Calculated results with some random noise added

Calculations on Ca on Al's site next to Hf on Al's site in wurtzite AlN with approximate HSE06 yield a binding energy associated with Ca_Al(-1) + Hf_Al(0) → Ca_Al–Hf_Al(-1) of 0.61 eV.